Surrogate-model predictions

## Pb(111)/Ta2O5(110) (B-type pentoxide structure)
ML-estimated r2SCAN+rVV10 results
remark: this method failed a lab check: a work of adhesion's change between two substrates
W_sep: 0.56 J m⁻²

## rhombohedral Ti8C5(01-12)/tetragonal ZrO2(101) stack
ML-estimated r2SCAN+rVV10 results
remark: this method failed a lab check: work of separation
W_sep: 2.29 J m⁻²

## I4/mmm Sm2O2Te(101) on R-3m Ba2NF(0001)
ML-estimated r2SCAN+rVV10 results
W_sep: 0.83 J m⁻²

## cubic NiAl(110)/hexagonal WN(10-10) stack
ML-estimated r2SCAN+rVV10 results
W_sep: 1.81 J m⁻²

## hexagonal Tl(0001)/TiSi2(010) [Cmcm] stack
ML-estimated r2SCAN+rVV10 results
W_sep: 1.65 J m⁻²

## Fm-3m Au(111) on Fd-3m LaNi2(110)
ML-estimated r2SCAN+rVV10 results
W_sep: 3 J m⁻²

## cubic CoSi(111)/rhombohedral Tl2O(0001) stack
ML-estimated r2SCAN+rVV10 results
remark: this method failed a lab check: work of separation
W_sep: 1.5 J m⁻²

## tetragonal NbAs(001)/monoclinic Ir4Si5(100) stack
ML-estimated r2SCAN+rVV10 results
W_sep: 3.73 J m⁻²

## RuAl(110)/YPO4(100) (zircon structure)
ML-estimated r2SCAN+rVV10 results
remark: this method failed a lab check: a work of adhesion's change between two substrates
W_sep: 0.81 J m⁻²

## cubic BAs(110)/orthorhombic LaInO3(001) stack
ML-estimated r2SCAN+rVV10 results
W_sep: 2.09 J m⁻²

## La(001)/Al-terminated Nb2AlC(0001) (211 MAX structure)
ML-estimated r2SCAN+rVV10 results
remark: this method has passed no lab check, and failed one on pairs that react
W_sep: 2.29 J m⁻²

## I-42d AgInSe2(110) on Pn-3m Cu2O(110)
ML-estimated r2SCAN+rVV10 results
W_sep: 1.16 J m⁻²

## tetragonal Hf2Si(001)/cubic Pt(100) stack
ML-estimated r2SCAN+rVV10 results
W_sep: 6.88 J m⁻²

## cubic Mo(110)/hexagonal Ti2GaC(10-10) stack
ML-estimated r2SCAN+rVV10 results
W_sep: 3.09 J m⁻²

## Pbcn W2C(101) on P4/mmm MnIr(110)
ML-estimated r2SCAN+rVV10 results
W_sep: 4.45 J m⁻²

## orthorhombic TiGe2(010)/TiSi2(010) [Fddd] stack
ML-estimated r2SCAN+rVV10 results
W_sep: 2.83 J m⁻²